Neural-network predictions.

ML-DFT (r2SCAN) predicts that the v_O (q = 0) defect in Ba1 O5 Pb1 Tb2 [P4/mbm] (in the oxygen-rich limit) has a formation energy E_f of 5.1 eV. ML-DFT (r2SCAN) gives the v_Ti (q = 0) defect in calcium titanium oxide [Pm-3m] (in the titanium-rich limit) a formation energy E_f of 14.2 eV. ML-DFT (r2SCAN) gives the v_Se (q = 0) defect in Cu2 Ge1 Se4 Sr1 [Ama2] (in the selenium-rich limit) a formation energy E_f of 1.9 eV. ML-DFT (r2SCAN) gives the v_Fe (q = 0) defect in Al2 B1 Fe2 La1 [P4/mmm] (in the iron-rich limit) a formation energy E_f of 1.7 eV. ML-DFT (r2SCAN) predicts that the v_Cu (q = 0) defect in Cu4 Ge2 Ti3 [P-62m] (in the copper-rich limit) has a formation energy E_f of 1.1 eV. ML-DFT (r2SCAN) predicts that the v_Se (q = 0) defect in Ba7 F8 Se6 Tl2 [C2/m] (in the selenium-rich limit) has a formation energy E_f of 0.9 eV. ML-r²SCAN+rVV10 gives the v_Te (q = 0) defect in Ac2 As1 Na1 Te2 [P-3m1] (in the tellurium-rich limit) a formation energy E_f of 4.1 eV. ML-DFT (r2SCAN) gives a neutral Sr vacancy in Sr3Ag8V3 [C2/m] (Sr-rich) a formation energy E_f of 2.2 eV. ML-DFT (r2SCAN) predicts that the v_W (q = 0) defect in Si2 W1 Zr1 [Pbam] (in the tungsten-rich limit) has a formation energy E_f of 2.0 eV. ML-DFT (r2SCAN) predicts that a neutral Se vacancy in Cs8TeSe3 [Pm-3m] (Se-rich) has a formation energy E_f of 4.3 eV. ML-DFT (r2SCAN) predicts that the v_C (q = 0) defect in C6 Sc5 Zr1 [C2/m] (in the carbon-rich limit) has a formation energy E_f of -0.1 eV. ML-DFT (r2SCAN) gives the v_Pt (q = 0) defect in Mg1 Pt8 [I4/mmm] (in the platinum-rich limit) a formation energy E_f of 0.8 eV. ML-DFT (r2SCAN) predicts that the v_Ga (q = 0) defect in Ga1 In1 O3 [P63/mmc] (in the gallium-rich limit) has a formation energy E_f of 9.8 eV. ML-DFT (r2SCAN) gives the v_Gd (q = 0) defect in Cu1 Gd1 P1 [P-6m2] (in the gadolinium-rich limit) a formation energy E_f of 3.6 eV. ML-hybrid DFT (HSE06) gives the v_O (q = 0) defect in Al1 Au1 O6 W1 [P1] (in the oxygen-rich limit) a formation energy E_f of 1.8 eV. ML-DFT (r2SCAN) predicts that a neutral Sc vacancy in Sc3MgAu2 [Pmc21] (Sc-rich) has a formation energy E_f of 2.0 eV. ML-DFT (r2SCAN) predicts that the v_Nb (q = 0) defect in Ba3 Nb4 O13 [P4/mmm] (in the niobium-rich limit) has a formation energy E_f of 13.1 eV. ML-r²SCAN+rVV10 predicts that the v_S (q = 0) defect in Ag2 Be1 Ge1 S1 Se3 [Cm] (in the sulfur-rich limit) has a formation energy E_f of 1.8 eV. ML-r²SCAN+rVV10 gives the v_Se (q = 0) defect in Ge1 Se3 Th1 [Cmcm] (in the selenium-rich limit) a formation energy E_f of 2.5 eV. ML-DFT (r2SCAN) gives the v_In (q = 0) defect in In1 Mn1 Pd1 [P-62m] (in the indium-rich limit) a formation energy E_f of 1.5 eV. ML-r²SCAN+rVV10 predicts that the v_S (q = 0) defect in O1 S1 [P1] (in the sulfur-rich limit) has a formation energy E_f of 0.6 eV. ML-DFT (r2SCAN) predicts that the v_O (q = 0) defect in Al2 O7 Ti2 [P21/c] (in the oxygen-rich limit) has a formation energy E_f of 6.0 eV. ML-DFT (r2SCAN) predicts that a neutral Zr vacancy in ZrMo6S8 [R-3] (Zr-rich) has a formation energy E_f of 3.3 eV. ML-DFT (r2SCAN) predicts that the v_N (q = 0) defect in La2 N6 Sr1 Ta2 [I4/mmm] (in the nitrogen-rich limit) has a formation energy E_f of 2.1 eV. ML-DFT (r2SCAN) predicts that the v_Sb (q = 0) defect in Ir1 S1 Sb1 [P21/c] (in the antimony-rich limit) has a formation energy E_f of 4.5 eV. ML-DFT (r2SCAN) predicts that the Va_Ca (q = 0) defect in Ca2 N3 V1 [C2/c] (in the calcium-rich limit) has a formation energy E_f of 5.8 eV. ML-DFT (r2SCAN) gives the v_Si (q = 0) defect in B6 Ba3 Se16 Si2 [P-1] (in the silicon-rich limit) a formation energy E_f of 2.8 eV. ML-r²SCAN+U+rVV10 predicts that the v_P (q = 0) defect in O5 P1 Tl1 [P4/n] (in the phosphorus-rich limit) has a formation energy E_f of 11.6 eV. ML-DFT (r2SCAN) gives the Va_Ni (q = 0) defect in Ni1 V1 Zr1 [Cmcm] (in the nickel-rich limit) a formation energy E_f of 2.3 eV. ML-DFT (r2SCAN) predicts that the v_Mo (q = 0) defect in Bi2 Mo2 O9 [Pbcn] (in the molybdenum-rich limit) has a formation energy E_f of 11.5 eV. ML-DFT (r2SCAN) gives a neutral Ni vacancy in Ni2Ga3 [P-3m1] (Ni-rich) a formation energy E_f of 1.1 eV. ML-DFT (r2SCAN) predicts that the v_Se (q = 0) defect in K2 Mg1 Mo3 Se5 [Pnma] (in the selenium-rich limit) has a formation energy E_f of 3.5 eV.